Rough figures, taken from calculations and perturbed at random

{"compound": "diamond cubic Si", "system": "substitutional B atom adjacent to a substitutional Se atom", "method": "approximate hybrid DFT (HSE06)", "pair binding energy ((B_{Si}-Se_{Si})^+1 formed from B_{Si}^-1 + Se_{Si}^+2, positive = bound) [eV]": 0.66}
{"compound": "monoclinic ZrO2", "space_group": "P21/c, No. 14", "system": "substitutional Ge on the Zr site adjacent to substitutional Y on the Zr site", "method": "approximate hybrid DFT (HSE06)", "pair binding energy ((Ge_{Zr}-Y_{Zr})^0 formed from Ge_{Zr}^+1 + Y_{Zr}^-1, positive = bound) [eV]": 0.52}
{"compound": "wurtzite ZnO", "space_group": "P63mc", "system": "Ag on Zn's site next to F on O's site", "method": "approximate hybrid DFT (HSE06)", "(+1/0) thermodynamic transition level above the valence band edge [eV]": 0.9}
{"compound": "polar orthorhombic HfO2", "space_group": "Pca21, No. 29", "system": "substitutional La on the Hf site adjacent to substitutional Mg on the Hf site", "method": "approximate hybrid DFT (HSE06)", "remark": "the host may rearrange around Mg_Hf(0)", "pair binding energy (neutral pair from neutral constituents, positive = bound) [eV]": 1.22}
{"compound": "diamond-cubic Ge", "space_group": "Fd-3m", "system": "Al on Ge's site next to C on Ge's site", "method": "approximate hybrid DFT (HSE06)", "pair binding energy (neutral pair from neutral constituents, positive = bound) [eV]": 0.62}
{"compound": "wurtzite AlN", "system": "substitutional Li on the Al site adjacent to a N monovacancy", "method": "approximate hybrid DFT (HSE06)", "pair binding energy (neutral pair from neutral constituents, positive = bound) [eV]": 5.45}
{"compound": "cubic Y2O3", "system": "substitutional N on the O site adjacent to an Y monovacancy", "method": "approximate hybrid DFT (HSE06)", "remark": "N_O–v_Y(-4) may not be converged", "(−3/−4) thermodynamic transition level above the valence band edge [eV]": 3.73}
{"compound": "SiC", "space_group": "F-43m", "system": "Fe migration by the interstitial mechanism, 3C, charge 0, unpaired electrons: 2", "method": "approximate DFT (r2SCAN)", "E_m (3D) [eV]": 2.75}
{"compound": "rock-salt MgO", "system": "substitutional N on the O site adjacent to substitutional Sc on the Mg site", "method": "approximate hybrid DFT (HSE06)", "(+1/0) thermodynamic transition level above the valence band edge [eV]": 1.29}
{"compound": "α-quartz SiO2", "system": "migration of the Al interstitial, 3+ charge state", "method": "approximate DFT (r2SCAN)", "migration energy along [0 0 1] [eV]": 0.13}
{"compound": "zinc-blende GaAs", "space_group": "F-43m", "system": "Si on As's site next to Si on As's site", "method": "approximate hybrid DFT (HSE06)", "acceptor ionization energy (0/−1) [eV]": 0.42}
{"compound": "β-Si3N4", "space_group": "P63/m", "system": "C on Si's site next to a vacancy of Si", "method": "approximate hybrid DFT (HSE06)", "remark": "C_Si–v_Si can rearrange into a lower defect; v_Si can rearrange into a lower defect", "pair binding energy ((C_{Si}-V_{Si})^0 formed from C_{Si}^0 + V_{Si}^0, positive = bound) [eV]": 2.7}
{"compound": "zircon-type HfSiO4", "system": "substitutional P on the Si site adjacent to substitutional Y on the Hf site", "method": "approximate hybrid DFT (HSE06)", "remark": "some electrons of P_Si–Y_Hf(-4) may be the host's own; P_Si–Y_Hf(-4) may not be converged; some electrons of P_Si(-3) may be the host's own", "pair binding energy ((P_{Si}-Y_{Hf})^-4 formed from P_{Si}^-3 + Y_{Hf}^-1, positive = bound) [eV]": -0.4}
{"compound": "rhombohedral perovskite AlLaO3", "system": "substitutional Si on the Al site adjacent to the H interstitial", "method": "approximate hybrid DFT (HSE06)", "pair binding energy (neutral pair from neutral constituents, positive = bound) [eV]": 2.4}
{"compound": "zinc-blende SiGe", "space_group": "F-43m", "system": "Si vacancy, an ordered alloy", "method": "approximate hybrid DFT (HSE06)", "(−1/−2) thermodynamic transition level above the valence band edge [eV]": 0.98}
{"compound": "zinc-blende ZnS", "system": "vacancy-assisted diffusion of substitutional Cu on Zn sites, 2- charge state, unpaired electrons: 1", "method": "approximate DFT (r2SCAN)", "E_m (3D) [eV]": 1.25}
{"compound": "fcc Au", "system": "vacancy-assisted diffusion of substitutional Zr on Au sites", "method": "approximate DFT (r2SCAN)", "E_m (3D) [eV]": 1.61}
{"compound": "α-Al2O3", "space_group": "R-3c", "system": "Cl on O's site next to Zr on Al's site", "method": "approximate hybrid DFT (HSE06)", "pair binding energy (neutral pair from neutral constituents, positive = bound) [eV]": 1.82}
{"compound": "GaSb", "space_group": "F-43m", "system": "Ta migration by the interstitial mechanism, zinc-blende, charge +2, unpaired electrons: 3", "method": "approximate DFT (r2SCAN)", "remark": "The search reached its limit of time before it had tried every likely hop, so a lower path is likelier than usual; The lowest form's or the saddle's largest moves, in the smaller cell and then in HSE06, add up to over 0.8 Å, so HSE06's value is less sure", "E_m (3D) [eV]": 1.57}
{"compound": "tetragonal TiSrO3", "system": "migration of the N interstitial, 1- charge state", "method": "approximate hybrid DFT (HSE06)", "E_m (3D) [eV]": 1.17}
{"compound": "garnet Al5Y3O12", "system": "migration of the C interstitial, 4+ charge state", "method": "approximate DFT (r2SCAN)", "E_m (3D) [eV]": 1.49}
{"compound": "h-BN", "system": "substitutional C on the B site adjacent to substitutional Mg on the B site", "method": "approximate hybrid DFT (HSE06)", "pair binding energy ((C_{B}-Mg_{B})^0 formed from C_{B}^+1 + Mg_{B}^-1, positive = bound) [eV]": 1.63}
{"compound": "cubic Sc2O3", "space_group": "Ia-3, No. 206", "system": "substitutional F on the O site adjacent to substitutional N on the O site", "method": "approximate hybrid DFT (HSE06)", "pair binding energy ((F_{O}-N_{O})^+2 formed from F_{O}^+1 + N_{O}^+1, positive = bound) [eV]": -0.25}
{"compound": "ZnGaInO4", "space_group": "P2/m, No. 10", "system": "In monovacancy adjacent to the H interstitial, ordered alloy structure", "method": "approximate hybrid DFT (HSE06)", "remark": "the host may rearrange around v_In–H_i(+1)", "(+1/−1) thermodynamic transition level above the valence band edge [eV]": 0.76}
{"compound": "2H-MoS2", "space_group": "P63/mmc", "system": "interstitial H next to interstitial H", "method": "approximate hybrid DFT (HSE06)", "pair binding energy (neutral pair from neutral constituents, positive = bound) [eV]": 1.97}
{"compound": "tetragonal GeO2", "system": "substitutional As on the Ge site adjacent to an O monovacancy", "method": "approximate hybrid DFT (HSE06)", "pair binding energy ((As_{Ge}-V_{O})^+3 formed from As_{Ge}^+1 + V_{O}^+2, positive = bound) [eV]": -0.88}
{"compound": "bixbyite In2O3", "system": "migration of the C interstitial, 4+ charge state", "method": "approximate DFT (r2SCAN)", "E_m (3D) [eV]": 1.72}
{"compound": "beta-Ga2O3", "space_group": "C2/m, No. 12", "system": "substitutional Al on the Ga site adjacent to substitutional F on the O site", "method": "approximate hybrid DFT (HSE06)", "pair binding energy (n-type limit, E_F = E_c, positive = bound) [eV]": -0.32}
{"compound": "ordered ferroelectric Hf0.5Zr0.5O2", "system": "migration of the Ge interstitial, neutral charge state", "method": "approximate hybrid DFT (HSE06)", "migration energy along [0 0 1] [eV]": 1.61}
{"compound": "sinoite (Si2N2O)", "system": "substitutional Al on the Si site adjacent to an O monovacancy", "method": "approximate hybrid DFT (HSE06)", "pair binding energy (E_F = E_v + E_g/2, positive = bound) [eV]": 0.36}